| Crystal | Space group | Theory | Estimated E$_{g}$ [eV] |
|---|---|---|---|
| W$_{8}$Se$_{11}$S$_{14}$ | P$\bar{3}$ | ML-DD-r²SCANH with spin-orbit coupling | 1.66 |